Estimates from a network trained on simulations for materials that may not exist (not calculations).

Crystal, Symmetry, Method, Incompressibility [GPa]
CdAl₄P₄S, "Cm, #8", ML-r²SCAN, 82
Sr₂GeF₈, "C2/m, #12", ML-r²SCAN, 58
FeIn₆, "P2/m, #10", ML-r²SCAN, 49.2
IrZnAs, P4/nmm, ML-r²SCAN, 153
CaIn₂, "P6₃/mmc, #194", ML-r²SCAN, 45.4
BaCa₂MgTe₄, "Cmcm, #63", ML-r²SCAN+rVV10, 35.3
CrNiCo3GaSi2, Pmm2, ML-r²SCAN, 205
ZrMo₆S₈, "R3̄, #148", ML-r²SCAN, 100
YAgCuTe3, P21/m, ML-r²SCAN+rVV10, 38.0
NaNb3O6F3, C2, ML-GGA-PBEsol, 138
Ti₂Co₆Si₁₂Mo₅W, "P4̄2m, #111", ML-r²SCAN, 231
ordered YS₀.₅Te₁.₅, "P4/nmm, #129", ML-r²SCAN+rVV10, 65
TlSbP7O21, I4/mmm, ML-r²SCAN, 47.2
BaBe2Sb2, R-3m, ML-r²SCAN+rVV10, 51.4
SrO2Ge, P63/mmc, ML-GGA-PBEsol, 59
Zr₃AuN, "P3̄, #147", ML-r²SCAN, 160